# Estimates from a network trained on simulations for real and hypothetical materials (not first-principles results)

1. SrTaF₇ (P2₁/m), interstitial F (Fᵢ): ML-HSE06 hybrid DFT (remark: further charges may be stable) charge-state transition level (0/+) referenced to the VBM 1.1 eV
2. Co₂Ge₃Te₃ (R3̄), F on the Te site (FTe): ML-r²SCAN with HSE06 band edges (remark: further charges may be stable) charge-state transition level (0/+) referenced to the VBM 0.7 eV
3. BaTi2O5 (Pnma), N on O's site: ML-r²SCAN with HSE06 band edges (remark: further charges may be stable) charge-state transition level (0/+) referenced to the VBM 1.6 eV
4. ZnScMoS4 (Imma), Sc on Mo's site: ML-r²SCAN with HSE06 band edges (remark: further charges may be stable) charge-state transition level (0/+) referenced to the VBM 0.4 eV
5. TbNO4 (I41/amd), interstitial O: ML-r²SCAN with HSE06 band edges (remark: further charges may be stable; 4f levels left out) charge-state transition level (0/+) referenced to the VBM 1.2 eV
6. AuAsO4 (C2/c), Cr on As's site: ML-DD-RSH-CAM (remark: further charges may be stable) charge-state transition level (0/+) referenced to the VBM 1.7 eV
7. Sr₂GaNbO₆ (I4/m), La on the Sr site (LaSr): ML-r²SCAN with HSE06 band edges (remark: further charges may be stable) charge-state transition level (0/+) referenced to the VBM 4.3 eV
8. PbPdS2 (Cmcm), Au on S's site: ML-r²SCAN+rVV10 with HSE06 band edges (remark: further charges may be stable) charge-state transition level (0/+) referenced to the VBM 0.3 eV
9. La₂CdHgTe₅ (Cmc2₁), F on the Te site (FTe): ML-HSE06 hybrid DFT (remark: further charges may be stable) charge-state transition level (0/+) referenced to the VBM 1.0 eV
10. Cs₄NbSbS₃ (R3m), Zr on the Cs site (ZrCs): ML-r²SCAN+rVV10 with HSE06 band edges (remark: further charges may be stable) charge-state transition level (0/+) referenced to the VBM 1.3 eV
11. CdGeP2 (I-42d), Mn on Ge's site: ML-r²SCAN with HSE06 band edges (remark: further charges may be stable) charge-state transition level (0/+) referenced to the VBM 0.2 eV
12. Na₂PtSe₂ (Cmc2₁), Ag on the Pt site (AgPt): ML-r²SCAN with HSE06 band edges (remark: further charges may be stable) charge-state transition level (0/+) referenced to the VBM 0.3 eV
13. RbCu₃Se₂ (R3̄m), interstitial Se (Seᵢ): ML-HSE06 hybrid DFT (remark: further charges may be stable) charge-state transition level (0/+) referenced to the VBM 0.0 eV
14. K₃NbSe₄ (Pnma), W on the Nb site (WNb): ML-DD-RSH-CAM (remark: further charges may be stable) charge-state transition level (0/+) referenced to the VBM 1.9 eV
15. K₂S (Fm3̄m), vacancy on the S sublattice (VS): ML-r²SCAN with HSE06 band edges (remark: further charges may be stable) charge-state transition level (0/+) referenced to the VBM 2.6 eV
16. Bi3O2S3 (I4/mmm), Cl on O's site: ML-DD-RSH-CAM (remark: further charges may be stable) charge-state transition level (0/+) referenced to the VBM 0.8 eV